Predictions of a model fitted to DFT for real and hypothetical materials

Formula, Space group, Theory, Remark, Result
La6CoIrPd8Pt, Imm2, ML-DFT-r2SCAN, -, plasma frequency 2.17 eV
TiTaCaC, P-6m2, ML-DFT-r2SCAN, -, plasma frequency 3.16 eV
Hf₂Ta₂O₉ on a 1L-MoTe₂ substrate, -, ML-r²SCAN with hybrid band edges, a learned potential made the glass; this method failed a lab check, conduction band offset of Hf₂Ta₂O₉ with respect to MoTe₂ 0.99 eV
non-crystalline B₀.₆₁Ge₀.₃₉O₁.₀₅N₀.₄₃, -, ML-DFT-r2SCAN, a learned potential made the glass, DC dielectric constant 5.35